{"formula": "Ti3Re3P2S", "sg": "P-6", "case": "(0001) surface", "xc": "ML-r2SCAN+rVV10", "surface energy [J m⁻²]": 1.9}
{"formula": "ZrVO₃", "sg": "Pmm2, #25", "case": "T = 300 K", "xc": "ML-r2SCAN+U", "phonon thermal conductivity of the isotopically pure crystal [W/m-K]": 13}
{"formula": "Hf₆Nb₂InN₆O", "sg": "P6̄2m, #189", "xc": "ML-DFT (r2SCAN)", "ħω_p [eV]": 3.3}
{"formula": "Ti₃Al (0001) [P6₃/mmc]/WS₂ (0001) [P6₃/mmc] Schottky contact", "xc": "ML-r2SCAN+rVV10 with HSE06 band edges", "remark": "this method failed a lab check", "Ec − EF at the interface [eV]": 0.7}
{"formula": "amorphous Si82Al18 oxynitride with 44% N", "xc": "ML-r2SCAN with HSE06's shift", "remark": "a learned potential made the glass; this method failed a lab check", "predicted optical gap E_opt from Tauc extrapolation [eV]": 5.3}
{"formula": "amorphous Al83Ir17 oxynitride with 43% N", "xc": "ML-r2SCAN with HSE06's shift", "remark": "a learned potential made the glass; this method failed a lab check", "predicted optical gap E_opt from Tauc extrapolation [eV]": 3.7}
{"formula": "monolayer MoTe2 on Au(111)", "xc": "ML-r2SCAN+rVV10", "Wad (unrelaxed) [J m⁻²]": 0.8}
{"formula": "AlNbO₄ (001) [C2/m]/HfGeTe₄ (010) [Cmc2₁]", "xc": "ML-r2SCAN+rVV10", "remark": "this method failed a lab check", "W_sep [J m⁻²]": 0.2}
{"formula": "NbRe4Cu", "sg": "F-43m", "case": "(210) surface", "xc": "ML-DFT (r2SCAN)", "vacuum work function [eV]": 4.5}
{"formula": "glassy Si₅₁C₂₄N₁₂H₁₃ (at.%, mass density 2.463 g cm⁻³)", "xc": "ML-DFT (r2SCAN)", "remark": "a learned potential made the glass", "low-frequency dielectric constant": 11}
{"formula": "amorphous Te35Sn65", "xc": "ML-r2SCAN with HSE06's shift", "remark": "a learned potential made the glass; this method failed a lab check", "predicted optical gap E_opt from Tauc extrapolation [eV]": 0.3}
{"formula": "Mn₂PdAu", "sg": "I4/mmm, #139", "xc": "ML-DFT (r2SCAN)", "G-modulus [GPa]": 58}
{"formula": "Sr9Ag2Ni4O14", "sg": "C2/m", "xc": "ML-DD-r2SCANH with spin-orbit coupling", "predicted E_gap [eV]": 3.4}
{"formula": "Ba (110) in contact with Sr-ended SrZrO₃ (010)", "xc": "ML-r2SCAN+rVV10", "remark": "this method failed a lab check", "W_sep [J m⁻²]": 0.9}
{"formula": "CuAu (101) in contact with CaSnO₃ (001)", "xc": "ML-r2SCAN+rVV10 with HSE06 band edges", "Ec − EF at the interface [eV]": 1.1}
{"formula": "AlCuAgSbSe4", "sg": "Pmm2", "xc": "ML-DFT (r2SCAN)", "electronic contribution to the dielectric constant from r2SCAN": 10}
{"formula": "KLaPo₂", "sg": "R3̄m, #166", "xc": "ML-HSE06+D3", "predicted E_gap [eV]": 1.9}
{"formula": "ordered BeTe₀.₈₇₅Se₀.₁₂₅", "sg": "P3₂21, #154", "case": "interstitial Be (Beᵢ) diffusion, ion charge: 2, path: the easiest", "xc": "ML-HSE06 on a learned potential's paths", "migration barrier [eV]": 0.4}
{"formula": "glassy (ZnO)₀.₅₉₂(Ga₂O₃)₀.₂₀₄(In₂O₃)₀.₂₀₄", "xc": "ML-DFT (r2SCAN)", "remark": "a learned potential made the glass", "low-frequency dielectric constant": 14}
{"formula": "antimonene monolayer/Re (0001) interface", "xc": "ML-r2SCAN+rVV10 with HSE06 band edges", "remark": "this method failed a lab check", "Ec − EF at the interface [eV]": 0.8}
{"formula": "Mg₂P₂O₇", "sg": "P2₁/c, #14", "case": "v_O migration, ion charge: 2, path: the easiest", "xc": "ML-r2SCAN on a learned potential's paths", "migration barrier [eV]": 0.8}
{"formula": "Rb₂LiVCl₆", "sg": "C2, #5", "xc": "ML-r2SCAN+U", "predicted E_gap [eV]": 1.5}
{"formula": "Co₄MnSe₈(110) surface", "sg": "F4̄3m, #216", "xc": "ML-DFT (r2SCAN)", "vacuum work function [eV]": 5.4}
{"formula": "In₀.₄₃₇₅Al₀.₁₈₇₅Ga₀.₃₇₅As₀.₅Sb₀.₅/InAs₀.₅P₀.₅, (001) orientation, at the in-plane lattice constant of InAs", "xc": "ML-HSE06 + SOC", "remark": "this method failed a lab check", "conduction band discontinuity ΔEc (positive if higher in InAs₀.₅P₀.₅) [eV]": -0.3}